Within ML-r²SCAN, TaSnSbPd6 (P-6c2) is found to have a solar absorptance of an opaque sample of 43.3 %.
Within ML-r²SCAN, ScSn2 (P6222) is found to have a solar absorptance of an opaque sample of 35.7 %.
SrCu2Zn2 (Pbcm) was studied in ML-r²SCAN, where its solar absorptance of an opaque sample equals 26.6 %.
Hf5Nb3Zn4Ga6 (P-62m) was studied in ML-r²SCAN, where its solar absorptance of an opaque sample equals 45.7 %.
Hf3Ge2Al4 (C2/m) was studied in ML-r²SCAN, where its solar absorptance of an opaque sample equals 42.9 %.
Within ML-r²SCAN, YScTi4Al2 (R-3m) is found to have a solar absorptance of an opaque sample of 43.2 %.
Within ML-r²SCAN, tetragonal HfVPt6 (P4/mmm) is found to have a solar absorptance of an opaque sample of 41.8 %.
Within ML-r²SCAN, tetragonal BaMg2AuSn (I4mm) is found to have a solar absorptance of an opaque sample of 44.3 %.